Formula	Theory	Remark	Electron Schottky barrier [eV]
Mo3Ge deposited on β-Ga2O3 (-201)	ML-r²SCAN with HSE06 band edges	this method failed a lab check	0.21
GdSi deposited on GaN (000-1)	ML-r²SCAN with HSE06 band edges	this method failed a lab check; 4f levels left out	0.73
TiNi2Ga on AlN(0001)	ML-r²SCAN with HSE06 band edges	this method failed a lab check	2.50
HfNi2Ga deposited on N-terminated diamond (001)	ML-r²SCAN with HSE06 band edges	this method failed a lab check	3.52
VB2 deposited on BP (110)	ML-r²SCAN with HSE06 band edges	this method failed a lab check	1.27
HfGa3 deposited on Si (001)	ML-r²SCAN with HSE06 band edges	this method failed a lab check	0.32
CaAl2 deposited on GaN (10-10)	ML-r²SCAN with HSE06 band edges	this method failed a lab check	0.81
YCu5 deposited on AlN (000-1)	ML-r²SCAN with HSE06 band edges	this method failed a lab check	2.39